ML-r²SCAN gives a solid solution of nitrogen in aluminum at a temperature of 800 K a grain boundary segregation free energy of -0.32 eV. ML-r²SCAN predicts that the magnesium–titanium anti-site defect pair in Mg2TiIr5B2 in #127 (charge: 0) has a total energy change on exchanging the positions of two nearby atoms of 0.30 eV. ML-r²SCAN predicts that Fe2Al2Si in #164 has a resistivity ρ at 300 K of 24.2 μΩ-cm. ML-r²SCANh gives Na2ThTe3 in #12 a low-frequency dielectric constant of 13.7. ML-r²SCAN gives Nd3TaO7 in #63 a G of 83 GPa. ML-r²SCAN+rVV10 with HSE06 band edges gives Sb(0001) on HfSiO4(100) (zircon structure) an electron Schottky barrier of 2.67 eV. ML-r²SCAN predicts that a (1 1 0) slab of Nb4TaMg3 in #140 has a surface energy γ of 1.46 J/m^2. ML-r²SCAN+rVV10 predicts that a (10-10) slab of Sc24SbAs23 in #157 has a surface energy γ of 1.12 J/m^2. ML-r²SCAN+rVV10 gives ZrO2(110) [P21/c] on InBr(110) [Cmcm] (remark: this method failed a lab check) a work per unit area to separate the interface into two free surfaces of 0.75 J/m^2. ML-r²SCAN predicts that the (101) surface of Ga2Rh3BiO3Te in P1 has a surface energy γ of 0.75 J/m^2. ML-RPBE gives a (1 1 0) slab of Y4TiN5 in #79 an energy of nitrogen adsorption with the revised Perdew–Burke–Ernzerhof (RPBE) functional of 0.40 eV. ML-r²SCAN+rVV10 with HSE06 band edges predicts that WC(10-10) [P-6m2] on GaN(10-10) [P63mc] (remark: this method failed a lab check) has an electron Schottky barrier of 0.97 eV. ML-r²SCAN+rVV10 with HSE06 band edges gives Fm-3m Ag(111) on P3121 GaPO4(10-10), fit 3 (remark: this method failed a lab check) an electron Schottky barrier of 0.96 eV. ML-r²SCAN with HSE06's shift predicts that amorphous TiLaON (35.2 at.% Ti, 3.9 at.% La, 30.5 at.% O and 30.5 at.% N) (remark: a learned potential made the glass; this method failed a lab check) has an estimated optical band gap (Tauc) of 2.94 eV. ML-r²SCAN predicts that the (110) surface of VPd6Al in P4/mmm has an E_vac − EF of 4.50 eV. ML-RPBE gives a (01-12) slab of La2FeSnO6 in #148 an energy of oxygen adsorption with the revised Perdew–Burke–Ernzerhof (RPBE) functional of 0.49 eV. ML-r²SCAN gives In3AgWO8 in #44 an electron effective mass of 0.42 m_0. ML-r²SCAN predicts that Zn4Al6O12S in #217 has an isotopically pure average lattice thermal conductivity at 300 K (r2SCAN, BTE) of 18.4 W/mK. ML-r²SCAN with HSE06 band edges gives Be5Au on InGaAs2(110) (remark: this method failed a lab check) an electron Schottky barrier of -0.17 eV. ML-r²SCAN+rVV10 with HSE06 band edges predicts that Si(100) [Fd-3m]/MgTe2(110) [Pa-3] has a valence band offset (Si relative to MgTe2) of 0.50 eV. ML-r²SCAN+rVV10 predicts that a neutral Se vacancy in Cu2ZnSe3 in Cc (Se-rich) has a formation energy E_f of 1.74 eV. ML-r²SCAN+rVV10 predicts that Sn3SbSe6 in #11 has a bulk modulus B0 of 30.4 GPa. ML-r²SCAN+D3 predicts that amorphous S-Ge-Sb-Ga (14 at.% Ge, 13 at.% Sb and 10 at.% Ga, balance S) (remark: a learned potential made the glass) has an E_form of -0.36 eV atom⁻¹. ML-r²SCAN+rVV10 predicts that amorphous Hf54Ti28Y18 oxide (remark: a learned potential made the glass) has a Young's modulus of 136 GPa.